Machine-learning estimates, not calculations

sapphire (Al2O3), Ag_Al-Ta_Al complex by ML-HSE06 (remark: shallow levels aren't counted) -> +1/0 charge-state transition energy above the VBM 1.33 eV